Surrogate-model predictions for known or invented materials (not first-principles results).

crystal  space group  system  functional  remark  result
monoclinic Hf2TeO7  P21/c, no. 14  (010) slab, from the bulk band edges  ML-r²SCAN  -  VBM depth below vacuum 7.9 eV
tetragonal Na3Sn2Br7  I4/mmm, no. 139  (001) slab  ML-r²SCAN  -  surface energy per unit area 0.1 J/m²
orthorhombic CaLa2Mg2  Cmcm, no. 63  -  ML-r²SCAN  -  ħω_p 2.4 eV
a-Zr–Ti–Ta–O (16.2 at.% Zr, 10 at.% Ti, 6.1 at.% Ta and 67.7 at.% O)  -  -  ML-r2SCAN+rVV10  a learned potential made the glass  Young's modulus (Y) 124 GPa
Pm-3m RuAl(111) on Fm-3m CrN(100)  -  -  ML-r2SCAN+rVV10  this method failed a lab check  work of separation 3.6 J/m²
a-Si–W–O–N (31.5 at.% Si, 6.4 at.% W, 21.7 at.% O and 40.4 at.% N)  -  -  ML-r2SCAN+rVV10  a learned potential made the glass  Young's modulus (Y) 175 GPa
monoclinic BaIn2O4  P21/c, no. 14  Pt replacing In, in the growth regime where the defect forms most readily  ML-r2SCAN with HSE06 band edges  further charges may be stable  defect formation enthalpy with the Fermi energy at midgap 1.0 eV
a-Si–B–Zn–O–N (30.5 at.% Si, 10.9 at.% B, 2.2 at.% Zn, 10.2 at.% O and 46.3 at.% N)  -  -  ML-r²SCAN  a learned potential made the glass  total dielectric constant (electronic + ionic) 8
Y2W3O12  P21/c  -  ML-r²SCAN  -  K_0 56 GPa
orthorhombic Sr2SiS4  Ama2, no. 40  -  ML-r2SCAN+rVV10  -  electron effective mass m* 0.7 m_0
AlSb0.5625As0.4375/In0.3125Al0.0625Ga0.625As0.8125P0.1875 heterojunction on a (001) InP substrate  -  -  ML-HSE06 + spin-orbit coupling  this method failed a lab check  valence band offset of AlAs0.4375Sb0.5625 with respect to In0.3125Al0.0625Ga0.625As0.8125P0.1875 0.0 eV
monoclinic RbNb2PSe10  Pc, no. 7  -  ML-r²SCAN  -  r2SCAN electronic dielectric constant 6.7
a-Hf26.4Ta4.6Si1.6O67.4  -  -  ML-r²SCAN  a learned potential made the glass  total dielectric constant (electronic + ionic) 18
cubic KNiF3 (potassium nickel trifluoride)  Pm-3m, no. 221  -  ML-r2SCAN+U and HSE06  -  high-frequency dielectric constant 2.3
amorphous Al49Li23Si19Ti9 oxide  -  -  ML-HSE  a learned potential made the glass  estimated bandgap energy with band tails included 4.6 eV
bilayer FeBr2  -  -  ML-r2SCAN+rVV10  this method failed a lab check  work of separation 0.21 J/m²
orthorhombic Nb3Si4  Immm, no. 71  -  ML-r²SCAN  -  direction-averaged coefficient of linear thermal expansion (CLTE) at 300 K 7 ×10⁻⁶ K⁻¹
V2MoO8(010)/BiPO4(10-10) interface  -  -  ML-r2SCAN+rVV10 with HSE06 band edges  -  valence band offset of V2MoO8 with respect to BiPO4 0.6 eV
NdSe2  R3c  -  ML-r2SCAN+rVV10  4f levels left out  estimated bandgap 0.1 eV
monoclinic In28Sn8Sb14Te7PtSe  P2/m, no. 10  -  ML-HSE06+D3  -  estimated bandgap 0.1 eV
Zr5Zn2Sb  I4/mcm  -  ML-r²SCAN  -  estimated bandgap 0.0 eV
amorphous Ti34Hf33Zr24Nb9 oxide  -  -  ML-r2SCAN+rVV10  a learned potential made the glass  energy of formation -3.5 eV per atom
a-GeTeS (atomic ratio Ge:Te:S = 25:46:29)  -  -  ML-r2SCAN+rVV10  a learned potential made the glass  mass density (ρ) 4.5 g/cm³
crystalline W3AlC4/amorphous HfO2 interface, interfacial oxygen 4.5 nm⁻²  -  -  ML-r²SCAN  a learned potential made the glass  ideal work of separation with unrelaxed surfaces 3.3 J/m²